Estimates only: a machine-learned model predicted what each named method would give, and no value below is a calculation or measurement. Some random noise has been added.

For substitutional Be on the Ge site immediately neighbouring the Mn_Si substitutional defect in SiGe, ordered as zinc blende (the real alloy is random), we find the surrogate HSE06 defect binding energy (pair and separate parts all uncharged, positive means bound) to be 0.5 eV.
Surrogate HSE06 defect-pair binding energy (all species neutral, positive for attraction) for one Cu atom in an interstitial position taken up by a vacancy on the S sublattice in ZnS (F-43m): 1.90 eV.
With surrogate r2SCAN, the interfacial dopant segregation energy for one B atom in place of a host Ge atom where VNi3 meets Ge(110) (remark: an idealized interface) is -0.6 eV.
Within the surrogate r2SCAN approximation, the interfacial work of separation for Pd(001) on In2O3(110) (bixbyite structure) with 6.9e14 Si atoms per square centimetre between them (remark: not checked against measurements) takes the value 2.01 J/m2.
The surrogate r2SCAN functional places the separation energy per unit area (after relaxation, impurity kept on the side that minimizes the energy) for Ba(110) bonded to TiC(110) (rock salt structure) with 5.7 atoms of S per square nanometre in between (remark: not checked against measurements) at about 1.3 J/m².
Method: surrogate HSE06; property: pairwise binding energy; structure: interstitial Cr and the Bi_Zn substitutional defect in adjacent positions in the zinc-blende ZnSe lattice (remark: all defects neutral); value: 1.0 eV.
For reference, the surrogate HSE06 pair binding energy (energy of the isolated neutral defects minus that of the neutral pair) for F substituting for O and the Sb-on-O substitution in adjacent positions in the hexagonal La2O3 lattice is 2.8 eV.
With exchange and correlation described by surrogate HSE06, the neutral-state binding energy for the 1NN complex of the N-on-C substitution with the Pt_i defect in 3C-SiC is 2.04 eV.
